Values estimated by a neural network for real and hypothetical materials (not calculations).

Calculations on AgNaTaWO6 in R3m with ML-DFT (r2SCAN) yield a resistivity ρ at 300 K of 25.7 μΩ-cm.

With ML-DFT (r2SCAN), we obtain for tetragonal SnSrGe2F12 in I4/mmm, #139 a CBM effective mass of 0.91 m_0.

With ML-hybrid DFT (HSE06), we obtain for amorphous Sb75Y20Ti5 oxide (remark: a learned potential made the glass) a predicted bandgap with tail states of 3.75 eV.

Calculations on tetragonal barium magnesium lead oxide (Ba2MgPb2O7) in P-42_1m, #113 with ML-r²SCAN+rVV10 yield a K0 of 80 GPa.

Calculations on BiTa deposited on a-HfO2, with 2 O/nm² at the interface with ML-DFT (r2SCAN) (remark: a learned potential made the glass) yield a rigid work of separation of 1.28 J/m2.

With ML-r²SCAN+rVV10, we obtain for hexagonal sodium niobium platinum sulfide (NaNb4Pt2S5) in P-6m2, #187 a formation energy from the elements of -1.11 eV/atom.

Calculations on monoclinic ZnCu2SiTe2S2 in C2, #5 with ML-DFT (r2SCAN) (remark: without LO-TO splitting) yield a maximum zone-center phonon frequency (no LO-TO splitting) of 449 cm^-1.

With ML-DFT (r2SCAN), we obtain for monoclinic barium tungsten oxide (BaW2O7) in P2_1/c, #14 a CBM effective mass of 3.0 m_0.